Values estimated by a neural network for materials that may not exist

Formula	Symmetry	Functional	Optical index n
CS3	Cmcm, orthorhombic	ML-r2SCAN and r2SCAN+rVV10	2.2